Estimated by a model fitted to DFT

According to surrogate HSE06, Al in place of one Y atom paired with substitutional Sr on the Y sublattice in cubic Y2O3 (Ia-3) has a reaction energy gain for Al_Y(+2) + Sr_Y(-1) → Al_Y–Sr_Y(+1) of 1.02 eV. At the ML-HSE06 level, the Si_Zn-F_i pair in wurtzite ZnO shows a Fermi-level-dependent binding energy at the valence band's top of 0.18 eV. At the ML-estimated HSE06 level, one Y atom in place of a host Mo atom next to a single H interstitial in 2H-MoS2 shows a binding energy (positive if they attract) (Y_Mo(-2) + H_i(+1) → Y_Mo–H_i(-1)) of 1.26 eV. At the ML-estimated DFT-HSE06 level, a complex of substitutional scandium on the germanium site and interstitial vanadium in zinc-blende Si0.5Ge0.5 (an ordered alloy) shows an association energy (isolated defects minus complex) for Sc_{Ge}′ + vanadium_{i}^{••} -> (Sc_{Ge}-vanadium_{i})^{•} of 1.07 eV. At the estimated HSE06 level, a complex of substitutional Re on the Ca sublattice and Sn substituting for Ca in fluorite CaF2 shows a binding energy associated with Re_Ca(-1) + Sn_Ca(-2) → Re_Ca–Sn_Ca(-3) of 0.92 eV. At the ML-predicted HSE06 level, the P_O-F_i complex in baddeleyite (ZrO2) shows a complex binding energy with E_F at the conduction band's bottom of 0.22 eV. According to ML-estimated HSE06, a nearest-neighbor pair of an extra, interstitial nitrogen atom and cadmium substituting for aluminum in alpha-Al2O3 (R-3c) has a charge-neutral pair binding energy of 2.51 eV. According to ML-HSE06, Li on In's site next to Zn on In's site in zinc-blende InP has a pair binding energy for a Fermi level at mid-gap of -0.42 eV. At the surrogate HSE06 level, carbon replacing a hafnium atom next to fluorine substituting for oxygen in monoclinic HfO2 shows an association energy for C_Hf(-4) + F_O(+1) → C_Hf–F_O(-3) of 1.76 eV. According to surrogate HSE06, Sc on the Mg site next to interstitial Mn in rock-salt MgO has a binding energy (Fermi level at mid-gap) of -0.3 eV. According to surrogate HSE06, the Bi_Ge substitutional defect in the first coordination shell of one Cr atom in an interstitial position in diamond-cubic Ge (Fd-3m) has an energy gain upon Bi_Ge(+1) + Cr_i(0) + e⁻ → Bi_Ge–Cr_i(0) of 0.21 eV. At the surrogate HSE06 level, Te on Si's site next to interstitial Cu in Si-I shows an association energy for Te_Si(+2) + Cu_i(+1) → Te_Si–Cu_i(+3) of -0.7 eV. According to ML-predicted HSE06, a complex of Mo on the Zn site and a Cr interstitial in zinc-blende ZnSe has an energy gain upon Mo_Zn(+1) + Cr_i(+1) → Mo_Zn–Cr_i(+2) of 0.12 eV. At the ML-predicted HSE06 level, the K interstitial with Nb at a site normally held by Ge as its nearest neighbour in argutite (GeO2) shows a complex binding energy with E_F at mid-gap of -0.23 eV. At the estimated HSE06 level, a F_O substitution paired with a lanthanum atom occupying a gallium site in β-Ga2O3 shows an energy released by the reaction F_O(+1) + La_Ga(0) → F_O–La_Ga(+1) of 0.25 eV. At the estimated HSE level, a complex of vanadium on a lattice site and beryllium on a lattice site in cubic diamond (carbon) shows a pairing energy for (Be_{C}–vanadium_{C})¹⁺ from Be_{C}⁰ + vanadium_{C}¹⁺ (energy released on pairing) of 3.84 eV. According to surrogate HSE06, a complex of lanthanum replacing an indium atom and an extra, interstitial manganese atom in bixbyite In2O3 has an energy released by the reaction La_In(0) + Mn_i(+3) → La_In–Mn_i(+3) of 0.2 eV. At the ML-HSE06 level, the Na_Sn-Be_i pair in litharge-type SnO shows a pair binding energy at total charge +1 of 0.9 eV. According to ML-predicted HSE06, the Ga_N-Nb_Si complex in β-Si3N4 (P63/m) has a binding energy of the neutral pair of 1.58 eV. At the surrogate HSE06 level, Hf substituting for Al with S substituting for As as its nearest neighbour in zinc-blende AlAs (F-43m) shows a binding energy for Hf_Al(0) + S_As(+1) + e⁻ → Hf_Al–S_As(0) of 0.62 eV. At the surrogate HSE06 level, the Li_i defect paired with an interstitial H atom at nearest-neighbour distance in 4H-SiC (P63mc) shows a reaction energy gain for H_i(-1) + Li_i(+1) → H_i–Li_i(0) of 1.2 eV. According to ML-HSE06, an empty La lattice site next to the Te_O substitutional defect in hexagonal La2O3 (P-3m1) has a binding energy (positive if they attract) (Te_O(+6) + v_La(-1) → Te_O–v_La(+5)) of 6.23 eV. At the surrogate HSE06 level, the Re_B-Zn_B pair in h-BN shows a binding energy of the complex formed via Re_B(0) + Zn_B(-1) → Re_B–Zn_B(-1) of 0.65 eV. At the estimated HSE06 level, a complex of substitutional Al on the Ga sublattice and a La atom occupying a Ga site in wurtzite GaN shows a binding energy (positive if they attract) (Al_Ga(0) + La_Ga(0) → Al_Ga–La_Ga(0)) of 0.07 eV. According to estimated HSE06, the N_O-V_Si complex in α-quartz SiO2 has a binding energy (positive if they attract) (between neutral defects) of 3.3 eV. At the surrogate HSE06 level, Ta on the Hf site next to interstitial Cr in Hf0.5Zr0.5O2 in hafnia's polar orthorhombic form, with Hf and Zr in alternate (001) planes shows a fixed-charge binding energy (q = -2) of 0.84 eV. According to ML-estimated HSE06, Ca substituting for In paired with a Ta atom occupying an In site in CuAu-I ordered InGaAs2 (an ordered alloy) has a binding energy (Fermi level at the conduction band's bottom) of 0.29 eV. At the estimated HSE06 level, O at an interstitial site and one Mg atom in place of a host Al atom side by side in w-AlN shows an equilibrium binding energy at the valence band's top of 0.96 eV. At the ML-HSE06 level, antimony substituting for gallium next to tin replacing a gallium atom in zinc-blende GaAs shows a pair binding energy (Sb_Ga(+2) + Sn_Ga(+1) + e⁻ → Sb_Ga–Sn_Ga(+2)) of -0.41 eV. According to ML-HSE06, a nearest-neighbor pair of an extra, interstitial Mn atom and a V_B vacancy in cubic BAs (F-43m) has a binding energy of the pair in charge state -2 of 2.6 eV. According to ML-predicted HSE06, Cu on the Be site next to S on the O site in wurtzite BeO has a charge-conserving binding energy for Cu_Be(+1) + S_O(+2) → Cu_Be–S_O(+3) of 0.69 eV. At the estimated HSE06 level, the Na_Zr-Nb_Zr complex in ZrSiO4 (I41/amd) shows a binding energy evaluated at mid-gap of 1.06 eV.